Machine-learning estimates, not calculations

We ran ML-estimated HSE06 on a nearest-neighbor pair of a Cr atom at an interstitial site and a Be_B substitution in BN [F-43m] (remark: shallow levels aren't counted) and found that its transition level for 0/-1 relative to the VBM is 5.14 eV.
We ran surrogate HSE06 on the 1NN complex of substitutional Sb on the Si site with B occupying one C site in 4H-SiC [P63mc] and found that its pair binding energy for a Fermi level at the conduction band's bottom is 1.02 eV.
We ran ML-estimated r2SCAN on interstitial vanadium diffusion in β-gallium oxide (q=+2) and found that its migration barrier is 0.89 eV.
When the Ta_Ti-N_i complex in tetragonal SrTiO3 [I4/mcm] is calculated with surrogate HSE06, the neutral-state association energy is 1.23 eV.
We ran ML-HSE06 on a complex of interstitial lithium and a lithium interstitial in monoclinic HfO2 [P21/c] and found that its neutral complex dissociation energy is 0.76 eV.
When Mg on the Ga site next to a missing Ga atom in wurtzite GaN [P63mc] is calculated with ML-estimated HSE06, the complex binding energy for total charge -3 is -0.62 eV.
We ran surrogate HSE06 on the Li_i defect paired with Na occupying one Al site at nearest-neighbour distance in wurtzite AlN [P63mc] (remark: shallow levels aren't counted) and found that its +1/0 level relative to the VBM is 0.7 eV.
When a single Hf atom replacing Ga next to one Mg atom in place of a host Ga atom in cubic GaAs is calculated with ML-predicted HSE06, the binding energy (positive if they attract) (Fermi level at the conduction band's bottom) is 0.31 eV.
When the Ge_Si substitutional defect immediately neighbouring P at a site normally held by Si in β-Si3N4 [P63/m] is calculated with ML-predicted HSE06 (remark: shallow levels aren't counted), the transition level above valence band (-1/-3) is 4.99 eV.
When Sn at a Ge site paired with an extra, interstitial K atom in zinc-blende SiGe [F-43m] (an ordered alloy) is calculated with estimated HSE06, the charge-neutral pair binding energy is 0.11 eV.
When As substituting for O next to N replacing an O atom in HfZrO4 [Pc] (an ordered alloy) is calculated with ML-HSE06, the pair binding energy at total charge +8 is 0 eV.
When lithium at a calcium site paired with yttrium at a calcium site in fluorite CaF2 is calculated with ML-estimated HSE06, the E_B (neutral) is 8.12 eV.
When Sc on Ga's site next to interstitial K in crystalline InGaZnO4, with Ga and Zn ordered in rows is calculated with ML-HSE06, the complex binding energy for total charge +1 is 0.11 eV.
We ran ML-predicted HSE06 on a vacancy on the antimony site beside substitutional nitrogen on the antimony sublattice in zinc-blende GaSb [F-43m] and found that its binding energy for N_Sb(0) + v_Sb(+1) → N_Sb–v_Sb(+1) is 0.33 eV.
When phosphorus migration by the interstitial mechanism in AlAs [F-43m] (zinc-blende, charge 0) is calculated with ML-HSE06, the rate-limiting migration barrier is 1.08 eV.
We ran ML-HSE06 on Ga on Ge's site next to Se on Ge's site in diamond-cubic Ge and found that its binding energy (positive if they attract) (Ga_Ge(-1) + Se_Ge(+2) → Ga_Ge–Se_Ge(+1)) is 0.94 eV.
We ran ML-estimated r2SCAN on O(C) diffusing via V(C) carrying total charge 0 in C (diamond-cubic) and found that its long-range migration barrier is 6.3 eV.
We ran surrogate HSE06 on the Cu_Zr substitutional defect immediately neighbouring a vacancy left by a missing O atom in monoclinic ZrO2 [P21/c] (remark: shallow levels aren't counted) and found that its ε(+2/+1) above the valence band maximum is 0.59 eV.
When a complex of a Ga_O substitution and a C_i interstitial in fluorite CeO2 is calculated with surrogate HSE06, the neutral-state association energy is 1.61 eV.
When the nearest-neighbour configuration of Ag on the Si sublattice and one Al atom in place of a host Hf atom in zircon-type HfSiO4 is calculated with ML-HSE06, the binding energy (positive if they attract) (between neutral defects) is 1.44 eV.
When diffusing Mn interstitials with charge +1 in CdTe (zinc-blende) is calculated with ML-predicted r2SCAN, the migration barrier is 0.51 eV.
When substitutional As on the N site in the first coordination shell of substitutional Re on the Si site in sinoite (Si2N2O) is calculated with estimated HSE06 (remark: shallow levels aren't counted), the +2/+1 thermodynamic level (from VBM) is 1.08 eV.
We ran estimated HSE06 on Cl on O's site next to Cu on La's site in rhombohedral LaAlO3 and found that its complex binding energy for total charge 0 is 1.31 eV.
We ran ML-predicted HSE06 on Hf on Y's site next to Sc on Y's site in bixbyite Y2O3 and found that its binding energy in the neutral charge state is 0.19 eV.